ML-r²SCAN+rVV10 with HSE06 band edges gives a TaP(101) (I41md)/Ge2Sb2Te5(0001) (P-3m1) Schottky contact (remark: this method failed a lab check) an electron injection barrier of 0.09 eV.
ML-r²SCAN gives the Ru-Zr-Rh compound Ru2ZrRh (No. 225) a ΔH_f of -0.30 eV atom⁻¹.
ML-HSE06+SOC gives the AlAs1−xSbx (x = 0.9375)/AlSb interface, (001) orientation, at the in-plane lattice constant of InAs0.6875P0.3125 (remark: this method failed a lab check) a VBM of the first layer relative to the second layer of -0.05 eV.
ML-r²SCAN with HSE06 band edges gives Ni4B3 on GaN(000-1) (remark: this method failed a lab check) an electron injection barrier of 0.44 eV.